Machine-learning estimates, not calculations

1. HfO2 [Pca21], Li on Hf's site next to interstitial Fe: ML-predicted DFT-HSE06 (remark: shallow levels aren't counted) (+1/0) level relative to the valence band maximum 1.7 eV